Within ML-r2SCAN with HSE06 band edges, the ZrB12/GaAs(001) interface (remark: this method failed a lab check) is found to have a barrier height Φ_Bn of 0.5 eV. LaRu2 on AlGaN2(10-10) was studied in ML-r2SCAN with HSE06 band edges (remark: this method failed a lab check), where its barrier height Φ_Bn equals 2.2 eV. Within ML-r2SCAN with HSE06 band edges, the Re3B/ZnSe(001) interface (remark: this method failed a lab check) is found to have a barrier height Φ_Bn of 1.4 eV. the Hf5Si3/Si(001) interface, with segregated Sb was studied in ML-r2SCAN with HSE06 band edges (remark: this method failed a lab check), where its barrier height Φ_Bn equals 0.3 eV. Within ML-r2SCAN with HSE06 band edges, the Sc2Pt/Ge(110) interface (remark: this method failed a lab check) is found to have a barrier height Φ_Bn of 0.4 eV. the ScAs/3C-SiC(001) interface was studied in ML-r2SCAN with HSE06 band edges (remark: this method failed a lab check), where its barrier height Φ_Bn equals 0.4 eV. Within ML-r2SCAN with HSE06 band edges, the Cr3Ge/3C-SiC(001) interface (remark: this method failed a lab check) is found to have a barrier height Φ_Bn of 0.4 eV. the PdSn4/CdS(10-10) interface was studied in ML-r2SCAN with HSE06 band edges (remark: this method failed a lab check), where its barrier height Φ_Bn equals 0.2 eV. the Er3Si5/GaN(000-1) interface was studied in ML-r2SCAN with HSE06 band edges (remark: this method failed a lab check; 4f levels left out), where its barrier height Φ_Bn equals 0.0 eV. Hf5Ga3 on ZnTe(001) was studied in ML-r2SCAN with HSE06 band edges (remark: this method failed a lab check), where its barrier height Φ_Bn equals 1.3 eV. Within ML-r2SCAN with HSE06 band edges, the PdCoO2/ZnO(0001) interface (remark: this method failed a lab check) is found to have a barrier height Φ_Bn of 1.4 eV. Within ML-r2SCAN with HSE06 band edges, the YTe/AlGaSb2(001) interface (remark: this method failed a lab check) is found to have a barrier height Φ_Bn of 0.5 eV. Within ML-r2SCAN with HSE06 band edges, the ErPt2/AlGaN2(000-1) interface (remark: this method failed a lab check; 4f levels left out) is found to have a barrier height Φ_Bn of 1.5 eV. Sc3Si5 on Ge(110) was studied in ML-r2SCAN with HSE06 band edges (remark: this method failed a lab check), where its barrier height Φ_Bn equals 0.4 eV. Within ML-r2SCAN with HSE06 band edges, the VIr3/Si(110) interface (remark: this method failed a lab check) is found to have a barrier height Φ_Bn of 0.7 eV. the WNi4/CdZnTe2(001) interface was studied in ML-r2SCAN with HSE06 band edges (remark: this method failed a lab check), where its barrier height Φ_Bn equals 0.9 eV. Within ML-r2SCAN with HSE06 band edges, the ScCu/InAlP2(001) interface (remark: this method failed a lab check) is found to have a barrier height Φ_Bn of 0.8 eV. Within ML-r2SCAN with HSE06 band edges, the Pd2Ga/N-terminated diamond(001) interface (remark: this method failed a lab check) is found to have a barrier height Φ_Bn of 3.3 eV. the Co2Si/AlN(10-10) interface was studied in ML-r2SCAN with HSE06 band edges (remark: this method failed a lab check), where its barrier height Φ_Bn equals 2.8 eV. Within ML-r2SCAN with HSE06 band edges, the OsO2/4H-SiC(0001) interface (remark: this method failed a lab check) is found to have a barrier height Φ_Bn of 1.7 eV. Within ML-r2SCAN with HSE06 band edges, the ErGa3/6H-SiC(000-1) interface (remark: this method failed a lab check; 4f levels left out) is found to have a barrier height Φ_Bn of 2.1 eV. the ScAs/Ge(001) interface was studied in ML-r2SCAN with HSE06 band edges (remark: this method failed a lab check), where its barrier height Φ_Bn equals 0.3 eV. Within ML-r2SCAN with HSE06 band edges, the TiSi/SiGe(001) interface (remark: this method failed a lab check) is found to have a barrier height Φ_Bn of 0.6 eV. Within ML-r2SCAN with HSE06 band edges, the Zr3Fe/SiGe(110) interface (remark: this method failed a lab check) is found to have a barrier height Φ_Bn of 0.5 eV.